Estimates, from a fitted model

Columns: ML-estimated Debye temperature [K]; ML-estimated formation enthalpy [eV/atom]
Te3O8 357 -1.02
MgCr2Se4 266 -0.93
Ta4Ni3Te16 166 -0.33
AlS4Tm 321 -1.54
Al3GeFeNi 473 -0.37
Te2CO6 251 -1.18
ZrGaPd2 199 -0.78
Ru7Ti3 380 -0.32
GeI4S7 141 -0.10
LaPPd [Pnma] 282 -1.38
Ca2Ge3Rh 310 -0.68
Pb0.3K0.7SbO3 442 -1.74
GdPbCu 247 -0.47
NaTl2WCl7 141 -1.29
GdSbTe 225 -1.26
Ta0.3V0.7 296 -0.10
Ca2AlNi9 409 -0.25
HgSc2S4 255 -1.62
Co2Pd3Si 325 -0.33
Pt3Al2 293 -0.94
Sr3YbCu6P7 319 -0.77
DyIn5Ru 240 -0.38
Ca3Ta2BaO9 419 -3.34
La9Ir4In5 167 -0.69